Surrogate-model predictions

ML-estimated hybrid DFT (HSE06) gives a Be–W defect pair (Be_Ga–W_Ga) in gallium nitride (GaN) a pair binding energy (positive = bound) for Fermi energy at the conduction band edge of 0.3 eV.
ML-hybrid DFT (HSE06) predicts that a vacancy–F defect pair (V_Zr–F_i) in monoclinic ZrO2 has a pair binding energy (positive = bound) for V_Zr′′′′ + F_i′ -> (V_Zr–F_i)′′′′′ of 0.09 eV.
ML-predicted hybrid DFT (HSE06) predicts that Ca on Si's site next to Sb on Si's site in α-quartz SiO2 (space group P3221) has a pair binding energy (positive = bound) for Ca_Si′ + Sb_Si^{•} -> (Ca_Si–Sb_Si)^{×} of 1.55 eV.
ML-predicted hybrid DFT (HSE06) gives a Hf–Be defect pair (Hf_Al–Be_i) in alpha-Al2O3 (space group R-3c, rhombohedral) a pair binding energy (positive = bound) for Fermi energy at mid-gap of -0.79 eV.
surrogate hybrid DFT (HSE06) gives Y on Hf's site next to interstitial Li in HfO2 (space group Pca21) a pair binding energy (positive = bound) for Y_Hf′ + Li_i^{•} -> (Y_Hf–Li_i)^{×} of 0.27 eV.
ML-estimated hybrid DFT (HSE06) gives a F–Be defect pair (F_O–Be_i) in rhombohedral AlLaO3 a pair binding energy (positive = bound) for neutral pair from neutral constituents of 0.3 eV.
ML-predicted hybrid DFT (HSE06) gives Si on Y's site next to Ti on Y's site in cubic Y2O3 (space group Ia-3) a pair binding energy (positive = bound) for Si_Y′ + Ti_Y′ -> (Si_Y–Ti_Y)′′ of 0.42 eV.
ML-predicted hybrid DFT (HSE06) gives a S–H defect pair (S_N–H_i) in beta-Si3N4 a pair binding energy (positive = bound) for S_N^{•} + H_i′ -> (S_N–H_i)^{×} of 1.5 eV.
ML-estimated hybrid DFT (HSE06) gives a Fe–La defect pair (Fe_Hf–La_Hf) in HfSiO4 (space group I4_1/amd, tetragonal) a pair binding energy (positive = bound) for Fe_Hf^{•} + La_Hf^{×} -> (Fe_Hf–La_Hf)^{•} of 0.53 eV.
ML-predicted hybrid DFT (HSE06) gives C on Sb's site next to Mo on Ga's site in zinc-blende GaSb (space group F-43m) a pair binding energy (positive = bound) for neutral pair from neutral constituents of 0.76 eV.
surrogate hybrid DFT (HSE06) gives an Ag–Lu defect pair (Ag_C–Lu_Si) in 4H-SiC (space group P6_3mc, hexagonal) a pair binding energy (positive = bound) for Ag_C^{•} + Lu_Si′ -> (Ag_C–Lu_Si)^{×} of 1.78 eV.
ML-hybrid DFT (HSE06) gives a La–Y defect pair (La_Al–Y_Al) in aluminum nitride (AlN) a pair binding energy (positive = bound) for La_Al^{×} + Y_Al^{×} + e⁻ -> (La_Al–Y_Al)′ of -0.01 eV.